# Approximate values from a learned model for materials that may not exist (not first-principles results)

[ML-r2SCAN+rVV10 with HSE06 band edges] orthorhombic Co2Si(100) deposited on hexagonal ZnO(10-10) (remark: this method failed a lab check): electron barrier = 0.12 eV
[ML-r2SCAN+rVV10 with HSE06 band edges] tetragonal TaMoN(001) deposited on TbNiAs(110) [F-43m], lattice match 3 (remark: this method failed a lab check; 4f levels left out): electron barrier = 0.38 eV
[ML-r2SCAN+rVV10 with HSE06 band edges] tetragonal RuO2(110) deposited on hexagonal Si3N4(10-10) (remark: this method failed a lab check): electron barrier = 4.60 eV
[ML-r2SCAN+rVV10 with HSE06 band edges] orthorhombic PtSi(011) deposited on monoclinic ScTaO4(010) (remark: this method failed a lab check): electron barrier = 1.15 eV